Properties predicted by machine learning for possibly hypothetical materials:

When Cu2YGaO4 [Cmcm] is calculated with ML-r2SCAN, the upper limit of the phonon spectrum is 760 cm^-1.
When rhombohedral Mg4ZnSe5 [R3m] is calculated with ML-r2SCAN+rVV10, the upper limit of the phonon spectrum is 353 cm^-1.
When monoclinic Rb2UTl2TeO8 [Pm] is calculated with ML-r2SCAN, the upper limit of the phonon spectrum is 808 cm^-1.
We ran ML-r2SCAN+rVV10 on monoclinic CsPaOS2 [P21/m] and found that its upper limit of the phonon spectrum is 784 cm^-1.
When triclinic Ba5Ca9P6O29 [P1] is calculated with ML-r2SCAN, the upper limit of the phonon spectrum is 1084 cm^-1.
When monoclinic Be2NiAl2GeO8 [P21/m] is calculated with ML-r2SCAN+rVV10, the upper limit of the phonon spectrum is 1010 cm^-1.
We ran ML-r2SCAN+rVV10 on orthorhombic Ca2BiBS5 [Cmc21] and found that its upper limit of the phonon spectrum is 804 cm^-1.
When triclinic CdAlBr4 [P-1] is calculated with ML-r2SCAN+rVV10, the upper limit of the phonon spectrum is 454 cm^-1.
When monoclinic InAl2N3 [Cc] is calculated with ML-r2SCAN, the upper limit of the phonon spectrum is 833 cm^-1.
When tetragonal Al2TeSe4 [I4/m] is calculated with ML-r2SCAN+rVV10, the upper limit of the phonon spectrum is 439 cm^-1.
When rhombohedral SrSn(AlO3)2 [R-3] is calculated with ML-r2SCAN, the upper limit of the phonon spectrum is 778 cm^-1.
We ran ML-r2SCAN on hexagonal Er3NiCo3Ge2 [P-62m] and found that its upper limit of the phonon spectrum is 243 cm^-1.